glassy Nb$_{0.6}$Mg$_{0.3}$Al$_{0.1}$O$_{1.95}$ was studied in ML-r²SCAN+rVV10 (remark: a learned potential made the glass), where its Young's modulus equals 91 GPa.

amorphous Fe59Nb27Co14 was studied in ML-DFT (r2SCAN) (remark: a learned potential made the glass; the modulus is about 15% above a fully relaxed glass's), where its Young's modulus equals 142 GPa.

Within ML-r²SCAN+rVV10, glassy Se$_{0.46}$Ge$_{0.35}$Al$_{0.19}$ (remark: a learned potential made the glass) is found to have a Young's modulus of 43.8 GPa.

glassy Zr$_{0.34}$H$_{0.34}$Si$_{0.22}$N$_{0.1}$ (density 1.934 g/cm³) was studied in ML-r²SCAN+rVV10 (remark: a learned potential made the glass), where its Young's modulus equals 106 GPa.

amorphous Ni75Ti25 oxide was studied in ML-r²SCAN+rVV10 (remark: a learned potential made the glass), where its Young's modulus equals 113 GPa.

Within ML-r²SCAN+rVV10, amorphous Zn46As34In20 oxide (remark: a learned potential made the glass) is found to have a Young's modulus of 82 GPa.

Within ML-r²SCAN+rVV10, glassy Hf$_{0.71}$H$_{0.17}$N$_{0.12}$ (density 2.321 g/cm³) (remark: a learned potential made the glass) is found to have a Young's modulus of 129 GPa.

Within ML-r²SCAN+rVV10, glassy Al$_{0.67}$Ca$_{0.21}$Ge$_{0.12}$O$_{1.45}$ (remark: a learned potential made the glass) is found to have a Young's modulus of 111 GPa.

Within ML-r²SCAN+rVV10, glassy Mg$_{0.76}$Ga$_{0.13}$Ta$_{0.11}$O$_{x}$ (remark: a learned potential made the glass) is found to have a Young's modulus of 125 GPa.

Within ML-r²SCAN+rVV10, glassy Ta$_{0.56}$Mg$_{0.44}$O$_{1.84}$ (remark: a learned potential made the glass) is found to have a Young's modulus of 108 GPa.

amorphous Si36Al33Hf31 oxide was studied in ML-r²SCAN+rVV10 (remark: a learned potential made the glass), where its Young's modulus equals 106 GPa.

Within ML-r²SCAN+rVV10, glassy Se$_{0.69}$In$_{0.22}$Ge$_{0.09}$ (remark: a learned potential made the glass) is found to have a Young's modulus of 23.7 GPa.